Surrogate-model predictions

Crystal	Theory	Remark	Result
orthorhombic CaTiO$_3$ (100) grown on trigonal SiO$_2$ (10$\bar{1}$1)	ML-estimated r²SCAN+rVV10	-	work of separation per unit area 1.99 J/m²
trigonal CaCd$_2$As$_2$ (0001) grown on rhombohedral CaPtF$_6$ (01$\bar{1}$2)	ML-estimated r²SCAN+rVV10	-	work of separation per unit area 0.62 J/m²
Pnma TiB(001) on R-3m KNdS2(10-14)	ML-estimated r²SCAN+rVV10	this method failed a lab check: work of separation	work of separation per unit area 1.53 J/m²
Pnnm Ti2Se(110) on I4/mmm OsAl2(001)	ML-estimated r²SCAN+rVV10	this method failed a lab check: work of separation	work of separation per unit area 2.88 J/m²
zinc-blende ZnTe (110) grown on perovskite LaLuO$_3$ (001)	ML-estimated r²SCAN+rVV10	-	work of separation per unit area 1.18 J/m²
P63/mmc PtSb(10-10) on Fm-3m TiN(100)	ML-estimated r²SCAN+rVV10	-	work of separation per unit area 0.91 J/m²
Pm-3m Ni3Si(111) on Pnnm FeP2(001)	ML-estimated r²SCAN+rVV10	this method failed a lab check: work of separation	work of separation per unit area 3.34 J/m²
cubic PdCu$_3$ (100) grown on pyrite-type RuSe$_2$ (100)	ML-estimated r²SCAN+rVV10	this method failed a lab check: work of separation	work of separation per unit area 1.99 J/m²
stannite Cu$_2$CdSnTe$_4$ (001) grown on tetragonal AgLaOS (001)	ML-estimated r²SCAN+rVV10	-	work of separation per unit area 0.91 J/m²
monoclinic NdSe$_2$ (100) grown on tetragonal AgLaOS (001)	ML-estimated r²SCAN+rVV10	-	work of separation per unit area 1.12 J/m²
cuprite Cu$_2$O (111) grown on hexagonal Al$_5$C$_3$N (0001)	ML-estimated r²SCAN+rVV10	-	work of separation per unit area 1.28 J/m²
trigonal Ag$_2$F (01$\bar{1}$1) grown on monoclinic CuAl (001)	ML-estimated r²SCAN+rVV10	-	work of separation per unit area 2.22 J/m²
orthorhombic Ir$_2$Si (001) grown on orthorhombic Bi$_2$SiO$_5$ (110)	ML-estimated r²SCAN+rVV10	this method failed a lab check: work of separation	work of separation per unit area 1.36 J/m²
Fd-3m Bi2Ru2O7(111) on Cmc21 Ag2GeS3(100)	ML-estimated r²SCAN+rVV10	this method failed a lab check: work of separation	work of separation per unit area 0.69 J/m²
hexagonal V$_2$AlC (0001) grown on rhombohedral CaPdF$_6$ (11$\bar{2}$0)	ML-estimated r²SCAN+rVV10	this method failed a lab check: work of separation	work of separation per unit area 4.4 J/m²
orthorhombic Pt$_2$Ge$_3$ (001) grown on orthorhombic Cu$_3$Sn (001)	ML-estimated r²SCAN+rVV10	-	work of separation per unit area 1.69 J/m²
cubic Fe (100) grown on hexagonal Nb$_2$AlC (10$\bar{1}$0)	ML-estimated r²SCAN+rVV10	-	work of separation per unit area 2.83 J/m²
hexagonal Hf$_3$Al$_3$C$_5$ (0001) grown on cubic ZrRu (100)	ML-estimated r²SCAN+rVV10	-	work of separation per unit area 4.41 J/m²
Pm-3m YAg(110) on Pm-3m FeRh(111)	ML-estimated r²SCAN+rVV10	-	work of separation per unit area 3.23 J/m²
tetragonal CdZnTe$_2$ (001) [zincblende (100)] grown on rock-salt LiF (100)	ML-estimated r²SCAN+rVV10	-	work of separation per unit area 0.29 J/m²
hexagonal PtSb (10$\bar{1}$0) grown on orthorhombic LaScO$_3$ (100)	ML-estimated r²SCAN+rVV10	this method failed a lab check: work of separation	work of separation per unit area 0.73 J/m²
trigonal Si$_3$N$_4$ (10$\bar{1}$0) grown on orthorhombic SrSnO$_3$ (001)	ML-estimated r²SCAN+rVV10	-	work of separation per unit area 2.53 J/m²
Fm-3m TbTe(100) on Fm-3m RbBr(100)	ML-estimated r²SCAN+rVV10	this method failed a lab check: work of separation	work of separation per unit area 0.27 J/m²
La (001)/rhombohedral trifluoride-type AlF$_3$ (11$\bar{2}$0)	ML-estimated r²SCAN+rVV10	this method failed a lab check: a work of adhesion's change between two substrates	interface separation energy 0.65 J/m²